Learned estimates of DFT results for materials that may not exist.

With ML-DFT-r2SCAN, we obtain for Ga₄Co₃ (space group Amm2, orthorhombic) an incompressibility of 140 GPa.